Compound, Symmetry, Functional, Electronic contribution to the dielectric constant
Mg4Au6Se13, I-43m, ML-hybrid DFT (HSE06), 8.0